Machine-learning estimates (not calculations).

According to ML-DFT (r2SCAN), Y4Rh7In6 in P63mc has a bulk modulus of 118 GPa.
At the ML-DFT (r2SCAN) level, Y4InGaO in Cmcm, No. 63 shows a bulk modulus of 73 GPa.
At the ML-r2SCAN+rVV10 level, TbCuSb2 in P4/nmm, No. 129 shows a bulk modulus of 80 GPa.
According to ML-DFT (r2SCAN), Ca5Si5Sb2N3 in P-3m1, No. 164 has a bulk modulus of 68 GPa.
According to ML-DFT (r2SCAN), Hf3Ti2Sb3 in P6_3/mcm, No. 193 has a bulk modulus of 123 GPa.
At the ML-r2SCAN+U level, SrMnO2I in Cmcm, No. 63 shows a bulk modulus of 44.7 GPa.
At the ML-r2SCAN+rVV10 level, CdAl2GeN4 in Pmn2_1, No. 31 shows a bulk modulus of 192 GPa.
According to ML-DFT (r2SCAN), Au4UON4 in I4/m has a bulk modulus of 101 GPa.
According to ML-DFT (r2SCAN), Sc5Rh6Zn in Cmmm, No. 65 has a bulk modulus of 156 GPa.
According to ML-DFT (r2SCAN), TiV2Ir in P4_2/mmc, No. 131 has a bulk modulus of 227 GPa.
According to ML-r2SCAN+rVV10, SnSrSeS in P2_1/m, No. 11 has a bulk modulus of 38.7 GPa.
At the ML-r2SCAN+rVV10 level, BeSc2Se4 in Fd-3m, No. 227 shows a bulk modulus of 75 GPa.
According to ML-r2SCAN+rVV10, Cr24Ge8As4Se9 in Cmmm has a bulk modulus of 61 GPa.
At the ML-DFT (r2SCAN) level, Zr5Ga9Co4Sb10Ru10 in P6_3/mmc, No. 194 shows a bulk modulus of 152 GPa.
At the ML-DFT (r2SCAN) level, Y3Fe4Al2 in P-1, No. 2 shows a bulk modulus of 84 GPa.
According to ML-r2SCAN+U, Nd2ZnNiO6 in P2_1/c, No. 14 has a bulk modulus of 176 GPa.